Values estimated by a neural network for real and hypothetical materials (not first-principles results)

When Ba2Pt6ZnB in R-3m is calculated with ML-r2SCAN meta-GGA, the C33 is 170 GPa.
We ran ML-r2SCAN meta-GGA on PbSn$_{3}$V$_{2}$Ti$_{6}$I$_{6}$ in No. 156 and found that its unsigned degree of spin polarisation at E$_{F}$ is 2 %.
When C$_{4}$H$_{6}$N$_{6}$Se$_{3}$ in No. 15 is calculated with ML-r2SCAN + spin-orbit coupling, the conduction-band spin-splitting coefficient α is 0.000 eV Å.
We ran ML-r2SCAN with HSE06 band edges on La3In on H-terminated diamond(001) (remark: this method failed a lab check) and found that its hole Schottky barrier is 1.5 eV.